Estimates for ideal, clean interfaces

{"compound": "trigonal HfS₂(0001) on cubic Na₂S(110)", "method": "ML-r²SCAN+rVV10", "work per unit area to separate the interface into two free surfaces [J/m2]": 0.3}
{"compound": "cubic AuZn(100) on monoclinic LaNbO₄(110)", "method": "ML-r²SCAN+rVV10", "remark": "this method failed a lab check: work of separation", "work per unit area to separate the interface into two free surfaces [J/m2]": 1}
{"compound": "R-3m Ti8C5(01-15) on Cmcm CaSO4(001)", "method": "ML-r²SCAN+rVV10", "remark": "this method failed a lab check: work of separation", "work per unit area to separate the interface into two free surfaces [J/m2]": 0.7}
{"compound": "Pt(001) deposited on Al-ended Ti₂AlN(0001)", "method": "ML-r²SCAN+rVV10", "remark": "this method has passed no lab check, and failed one on pairs that react", "reversible work per unit area to separate the interface into two free surfaces [J/m2]": 5.4}
{"compound": "cubic Cu(111) on tetragonal TiSb₂(112)", "method": "ML-r²SCAN+rVV10", "work per unit area to separate the interface into two free surfaces [J/m2]": 2.1}
{"compound": "I41/amd Sn(100) on Pm-3m CsCl(110)", "method": "ML-r²SCAN+rVV10", "remark": "this method failed a lab check: work of separation", "work per unit area to separate the interface into two free surfaces [J/m2]": 0.3}
{"compound": "orthorhombic ScSi(001) on cubic Fe(100)", "method": "ML-r²SCAN+rVV10", "work per unit area to separate the interface into two free surfaces [J/m2]": 3.6}
{"compound": "TiN(001) on TiAl-ended Ti3AlC(111) (antiperovskite structure)", "method": "ML-r²SCAN+rVV10", "remark": "this method has passed no lab check, and failed one on pairs that react", "reversible work per unit area to separate the interface into two free surfaces [J/m2]": 2.7}
{"compound": "Cmcm ScSi(001) on Im-3m Na(110)", "method": "ML-r²SCAN+rVV10", "work per unit area to separate the interface into two free surfaces [J/m2]": 0.9}
{"compound": "trigonal ZrTe₂(0001) on tetragonal PbTiO₃(100)", "method": "ML-r²SCAN+rVV10", "remark": "this method failed a lab check: work of separation", "work per unit area to separate the interface into two free surfaces [J/m2]": 0.4}
{"compound": "cubic Fe₄N(110) on tetragonal HfSiO₄(101)", "method": "ML-r²SCAN+rVV10", "remark": "this method failed a lab check: work of separation", "work per unit area to separate the interface into two free surfaces [J/m2]": 2.3}
{"compound": "hexagonal MnSb(10-10) on cubic Co₂FeAl(110)", "method": "ML-r²SCAN+rVV10", "work per unit area to separate the interface into two free surfaces [J/m2]": 2.9}
{"compound": "I-42m Cu2CdGeTe4(001) on F-43m HfPdSn(100)", "method": "ML-r²SCAN+rVV10", "work per unit area to separate the interface into two free surfaces [J/m2]": 1.9}
{"compound": "P21/c MoO2(100) on Pm-3m NbRh3(110)", "method": "ML-r²SCAN+rVV10", "work per unit area to separate the interface into two free surfaces [J/m2]": 2.4}
{"compound": "Co(0001) deposited on Ti-ended Ti₂GaC(0001)", "method": "ML-r²SCAN+rVV10", "remark": "this method has passed no lab check, and failed one on pairs that react", "reversible work per unit area to separate the interface into two free surfaces [J/m2]": 4.9}
{"compound": "P63/mmc Ta3AlC2(0001) on Pm-3m ScRh3(110)", "method": "ML-r²SCAN+rVV10", "work per unit area to separate the interface into two free surfaces [J/m2]": 5.6}